Rough figures, taken from calculations and perturbed at random

| crystal | symmetry | system | theory | remark | result |
|---|---|---|---|---|---|
| wurtzite GaN | P63mc | complex of Ca at a site normally held by Ga and the N monovacancy at nearest-neighbour separation | approximate HSE06 | - | binding energy with pair and constituents neutral 3.62 eV |
| periclase (MgO) | - | Ga_Mg-Ti_Mg complex | approximate HSE06 | - | stabilization energy of the pair in Ga_Mg(+1) + Ti_Mg(+1) → Ga_Mg–Ti_Mg(+2) -0.04 eV |
| monoclinic HfO2 | - | complex of the Sn_Hf substitutional defect and the Li interstitial at nearest-neighbour separation | approximate HSE06 | - | CBM-referenced depth of ε(+1/-1) 1.45 eV |
| InGaZnO4 | P2/m | vacancy on the O sublattice paired with a vacant Ga site at nearest-neighbour distance, an ordered alloy | approximate HSE06 | the host may rearrange around v_Ga–v_O(+2); a lower state of v_Ga–v_O(+2) may be missing; the host may rearrange around v_Ga(0); v_Ga can rearrange into a lower defect | pair binding energy at total charge +2 1.53 eV |
| diamond cubic Si | Fd-3m | Bi in place of one Si atom paired with a Si atom at an interstitial site | approximate HSE06 | - | charge-neutral pair binding energy 0.82 eV |
| Si3N4 | P63/m | +1 state of mobile interstitial As, β-phase | approximate r2SCAN | - | activation energy for migration (along [0 0 1]) 0.17 eV |
| HfZrO4 | Pc | Al atom occupying a Hf site paired with a H interstitial, an ordered alloy | approximate HSE06 | - | binding energy (attraction positive) for Al_Hf(0) + H_i(+1) → Al_Hf–H_i(+1) 0.62 eV |
| 4H-SiC | P63mc | interstitial C next to interstitial H | approximate HSE06 | - | +1/0 level relative to the VBM 1.54 eV |
| 2H-MoS2 | P63/mmc | 1NN complex of substitutional F on the S site with W occupying one Mo site | approximate HSE06 | - | fixed-charge binding energy for F_S(-1) + W_Mo(0) → F_S–W_Mo(-1) 0.01 eV |
| alpha-Al2O3 | - | Mg in place of one Al atom next to a vacant Al site | approximate HSE06 | Mg_Al–v_Al can rearrange into a lower defect | -1/-2 level below the conduction band minimum 5.56 eV |
| bixbyite Sc2O3 | - | vacancy of O next to a vacancy of Sc | approximate HSE06 | the host may rearrange around v_O–v_Sc(+2) | location of ε(+2/-1) above the valence band edge 1.07 eV |
| beta-Ga2O3 | C2/m | interstitial Ga in the first coordination shell of the S-on-O substitution | approximate HSE06 | - | binding energy evaluated at the conduction band's bottom -0.25 eV |
| rutile GeO2 | - | Ge vacancy | approximate HSE06 | v_Ge can rearrange into a lower defect | location of ε(-2/-3) above the valence band edge 1.76 eV |
| BN | - | -3 state of Fe substituting B and migrating via a B vacancy, zinc-blende, unpaired electrons: 1 | approximate HSE06 | - | rate-limiting migration barrier (in all three dimensions) 4.58 eV |
| low quartz (SiO2) | - | nearest-neighbour pair of S on the O sublattice and a vacancy left by a missing O atom | approximate HSE06 | S_O–v_O(-2) has rearranged away from the named sites; the host may rearrange around S_O–v_O(-2) | binding energy for S_O(0) + v_O(-1) + e⁻ → S_O–v_O(-2) 0.31 eV |
| monoclinic ZrO2 | P21/c | substitutional tantalum on the zirconium sublattice | approximate HSE06 | - | E(+1/0) − E_VBM 4.93 eV |
| bixbyite In2O3 | - | interstitial F next to interstitial F | approximate HSE06 | F_i–F_i(+1) can rearrange into a lower defect; F_i–F_i(0) can rearrange into a lower defect; F_i–F_i can rearrange into a lower defect | energy of the +1/0 transition below the conduction band bottom 1.73 eV |
| diamond (C) | - | Si_C substitutional defect directly beside Al at a site normally held by C | approximate HSE06 | - | binding energy for Al_C(-1) + Si_C(0) → Al_C–Si_C(-1) -3.54 eV |